Machine-learning estimates, not calculations

- monoclinic hafnium oxide (P2₁/c), diffusion of interstitial Ag, monoclinic, charge state 0: ML-estimated HSE06 migration barrier 2.04 eV